These calculated values have been blurred a little, so none is exact

Within approximate r2SCAN, aluminum-vacancy-assisted migration of aluminum-site zirconium in AlN (charge state -2) is found to have a 3D migration barrier of 2.96 eV.

Diffusion of interstitial zinc in GaP (charge state 0) was studied in approximate HSE06, where its 3D migration barrier equals 1.5 eV.

Within approximate HSE06, the Zr_Ga-v_Ga associate in monoclinic Ga2O3 (remark: Zr_Ga–v_Ga(+2) can rearrange into a lower defect; the host may rearrange around Zr_Ga–v_Ga(+2); Zr_Ga–v_Ga can rearrange into a lower defect; v_Ga(+1) can rearrange into a lower defect; the host may rearrange around v_Ga(+1); v_Ga can rearrange into a lower defect) is found to have an E_b (Zr_Ga⁺¹ + v_Ga⁺¹ -> (Zr_Ga-v_Ga)⁺², positive = bound) of -0.39 eV.

Within approximate HSE06, Mg on Si's site next to interstitial H in α-quartz SiO2 in P3221 (remark: the host may rearrange around Mg_Si(0)) is found to have an E_b (neutral defects, positive = bound) of 6.17 eV.

Within approximate r2SCAN, titanium-vacancy-assisted migration of titanium-site zirconium in Ti in P6_3/mmc (hcp) is found to have a 3D migration barrier of 0.54 eV.

The v_O-v_O associate in C-type Y2O3 was studied in approximate HSE06 (remark: at or just beyond a band edge in HSE06), where its (−3/−1) CTL below the CBM equals 0.05 eV.

Within approximate HSE06, the Lu_Hf-S_O associate in monoclinic HfO2 (remark: a level of Lu_Hf–S_O may be missing) is found to have an E_b (Lu_Hf⁻¹ + S_O⁺⁴ -> (Lu_Hf-S_O)⁺³, positive = bound) of 0.79 eV.

Within approximate HSE06, Na migration by the interstitial mechanism in TiO2 in P42/mnm (rutile, charge +1) is found to have a migration barrier along [0 0 1] of 0.42 eV.

Ga on Si's site next to interstitial C in diamond cubic Si in Fd-3m was studied in approximate HSE06, where its E_b (Ga_Si⁻¹ + C_i⁺¹ -> (Ga_Si-C_i)⁰, positive = bound) equals 0.57 eV.

Within approximate HSE06, the Se_P-H_i associate in InP is found to have an E_b (Se_P⁺¹ + H_i⁻¹ -> (Se_P-H_i)⁰, positive = bound) of 0.75 eV.

The Al_Sn-Zn_Sn associate in rutile SnO2 in P4_2/mnm was studied in approximate HSE06 (remark: the host may rearrange around Al_Sn–Zn_Sn(0)), where its E_b (neutral defects, positive = bound) equals 1.49 eV.

The Sc_Hf-Sr_Hf associate in HfZrO4 in Pc (modeled as an ordered alloy) was studied in approximate HSE06, where its (−3/−1) CTL below the CBM equals 3.47 eV.

Pd migration by the vacancy mechanism in Ta in Im-3m (bcc, on Ta's site, paired with a vacancy of Ta) was studied in approximate r2SCAN, where its 3D migration barrier equals 1.48 eV.

Within approximate HSE06, the Cl_S-Re_W associate in 2H-WS2 (remark: the donor level of Re_W is probably too deep) is found to have an E_b (Cl_S⁺¹ + Re_W⁰ -> (Cl_S-Re_W)⁺¹, positive = bound) of -0.05 eV.

Within approximate HSE06, Si on C's site next to a vacancy of C in 4H-SiC in P63mc (remark: Si_C–v_C can rearrange into a lower defect) is found to have an E_b (Si_C⁰ + v_C⁻¹ -> (Si_C-v_C)⁻¹, positive = bound) of 1.41 eV.

Cl on O's site next to a vacancy of O in α-Al2O3 in R-3c was studied in approximate HSE06 (remark: the host may rearrange around Cl_O–v_O(-1); the host may rearrange around Cl_O–v_O(-2); a lower state of Cl_O–v_O(-2) may be missing), where its (−2/−1) CTL below the CBM equals 0.22 eV.

The P_Ge-P_Ge associate in zinc blende SiGe in F-43m (modeled as an ordered alloy) was studied in approximate HSE06 (remark: P_Ge–P_Ge(0) can rearrange into a lower defect; P_Ge–P_Ge can rearrange into a lower defect), where its (0/+1) CTL above the VBM equals 1.08 eV.

The As_Ga-Si_Ga associate in GaAs was studied in approximate HSE06, where its E_b (As_Ga⁺² + Si_Ga⁺¹ -> (As_Ga-Si_Ga)⁺³, positive = bound) equals -0.27 eV.

Within approximate r2SCAN, Co migration by the interstitial mechanism in Si2N2O in Cmc21 (orthorhombic, charge +1, unpaired electrons: 2) is found to have a migration barrier along [0 0 1] of 0.23 eV.

C on N's site next to Fe on Ga's site in wurtzite GaN in P63mc was studied in approximate HSE06, where its E_b (C_N⁰ + Fe_Ga⁰ -> (C_N-Fe_Ga)⁰, positive = bound) equals 0.71 eV.

The Ga_Sb-H_i associate in GaSb was studied in approximate HSE06, where its E_b (Ga_Sb⁻² + H_i⁺¹ -> (Ga_Sb-H_i)⁻¹, positive = bound) equals 1.43 eV.

The Si_In-F_i associate in cubic In2O3 was studied in approximate HSE06 (remark: Si_In–F_i(0) is lower with its parts further apart; Si_In–F_i can rearrange into a lower defect; F_i can rearrange into a lower defect), where its E_b (neutral defects, positive = bound) equals 2.4 eV.

F on O's site next to a vacancy of Si in HfSiO4 in I41/amd was studied in approximate HSE06 (remark: F_O–v_Si can rearrange into a lower defect; v_Si(-4) may not be converged; v_Si can rearrange into a lower defect), where its E_b (F_O⁺¹ + v_Si⁻⁴ -> (F_O-v_Si)⁻³, positive = bound) equals 3.32 eV.

The v_O-H_i associate in A-La2O3 was studied in approximate HSE06, where its E_b (v_O⁻² + H_i⁻¹ -> (v_O-H_i)⁻³, positive = bound) equals 0.18 eV.